Estimated by a model fitted to DFT

When one Al atom in place of a host Si atom adjacent to the O interstitial in α-quartz SiO2 is calculated with ML-HSE06 (remark: shallow levels aren't counted), the transition level above valence band (-1/-3) is 5.19 eV.
When a complex of the Sc_Zr substitutional defect and an extra Be atom between lattice sites at nearest-neighbour separation in monoclinic ZrO2 [P21/c] is calculated with ML-estimated HSE06, the charge-neutral pair binding energy is 3.84 eV.
We ran ML-HSE06 on one O atom in an interstitial position adjacent to the Cl_Si substitutional defect in 3C-SiC (remark: shallow levels aren't counted) and found that its +2/+1 level, VBM-referenced is 0.97 eV.
We ran ML-estimated HSE06 on the Re_Hf substitutional defect directly beside Be occupying one Hf site in m-HfO2 and found that its binding energy evaluated at the host's own trapped hole's level is -0.16 eV.
When the nearest-neighbour pair of the Cu_La substitutional defect and one Mg atom in place of a host Al atom in rhombohedral perovskite LaAlO3 is calculated with estimated HSE06, the binding energy (positive if they attract) (Cu_La(0) + Mg_Al(0) → Cu_La–Mg_Al(0)) is 0.95 eV.
We ran ML-estimated HSE06 on Nb(i) [-1] in diamond and found that its energy barrier for diffusion (excluding formation) is 3.91 eV.
We ran surrogate HSE06 on the Cl_Se-Si_W complex in bulk 2H-WSe2 and found that its binding energy of the 0 complex is 0.86 eV.
When the Ga_O-Sb_Mg pair in MgO [Fm-3m] is calculated with ML-estimated HSE06, the binding energy for Ga_O(+1) + Sb_Mg(+1) → Ga_O–Sb_Mg(+2) is 2.14 eV.
We ran surrogate r2SCAN on Co migration by the interstitial mechanism in Al2O3 [C2/m] (θ-phase, charge +2) and found that its migration barrier is 0.51 eV.
When vanadium in an interstitial position neighboring an O vacancy in cubic indium oxide is calculated with estimated hybrid DFT (HSE06) (remark: shallow levels aren't counted), the transition level above valence band (+2/+1) is 2.18 eV.
When Ni on Ti moving with a neighbouring V_Ti in the -2 charge state in anatase TiO2 is calculated with estimated HSE06, the kinetic barrier to long-range diffusion is 2.39 eV.
When Cd on Ge moving with a neighbouring V_Ge carrying total charge -6 in rutile GeO2 is calculated with ML-r2SCAN, the migration enthalpy is 2.48 eV.
We ran ML-estimated HSE06 on Cl on O's site next to interstitial Cr in wurtzite ZnO [P63mc] (remark: shallow levels aren't counted) and found that its transition level above valence band (+2/+1) is 1.76 eV.
We ran surrogate HSE06 on Y on the In site beside substitutional Mg on the Ga sublattice in crystalline InGaZnO4, with Ga and Zn ordered in rows and found that its binding energy (positive if they attract) (Mg_Ga(0) + Y_In(0) → Mg_Ga–Y_In(0)) is 0.07 eV.
When the Be_Ga-Sn_Ga pair in zinc-blende GaSb [F-43m] is calculated with estimated HSE06, the pair binding energy for a Fermi level at mid-gap is 0.25 eV.
We ran surrogate HSE06 on the 1NN complex of one Zn atom in place of a host Si atom with an interstitial Mn atom in silicon and found that its binding energy when E_F lies at the conduction band's bottom is 1.32 eV.
When the nearest-neighbour configuration of substitutional Hf on the Ga site and one Li atom in an interstitial position in zinc-blende GaAs is calculated with ML-estimated HSE06, the complex binding energy for total charge +2 is -0.26 eV.
When interstitial C next to interstitial Cu in wurtzite GaN [P63mc] is calculated with ML-estimated HSE06 (remark: shallow levels aren't counted), the thermodynamic charge transition level (+1/0) from the valence band is 2.28 eV.
We ran ML-HSE06 on a complex of carbon substituting for oxygen and magnesium at a hafnium site in zircon-type HfSiO4 (remark: shallow levels aren't counted) and found that its charge transition level (-2/-3) below the conduction band minimum is 2.61 eV.
We ran ML-predicted HSE06 on nitrogen on the arsenic site next to a phosphorus atom occupying an indium site in CuAu-I ordered InGaAs2 (an ordered alloy) (remark: shallow levels aren't counted) and found that its transition level for +1/0 relative to the VBM is 0.32 eV.
When Ag in place of one Ga atom paired with interstitial F in β-Ga2O3 is calculated with ML-HSE06 (remark: shallow levels aren't counted), the location of ε(-2/-3) above the valence band edge is 2.53 eV.
When one C atom in place of a host Al atom paired with an extra Co atom between lattice sites at nearest-neighbour distance in wurtzite AlN is calculated with surrogate HSE06, the complex binding energy, C_Al(-3) + Co_i(-1) → C_Al–Co_i(-4) is 3.38 eV.
When the nearest-neighbour configuration of one Si atom in place of a host La atom and one C atom in an interstitial position in hexagonal La2O3 [P-3m1] is calculated with surrogate HSE06 (remark: shallow levels aren't counted), the transition level for +3/+1 relative to the VBM is 3.07 eV.
When the S_As substitutional defect adjacent to substitutional F on the As site in cubic BAs [F-43m] is calculated with ML-predicted HSE06, the charge-conserving binding energy for F_As(-2) + S_As(+1) → F_As–S_As(-1) is 1.7 eV.